PtSc2O5 (P-1) / ML-r²SCAN+rVV10 / cohesive energy E$_c$ including the spin-orbit interaction 6.18 eV per atom
Y$_3$Zr$_3$IrSe$_2$ (No. 189) / ML-r²SCAN / cohesive energy E$_c$ including the spin-orbit interaction 5.52 eV per atom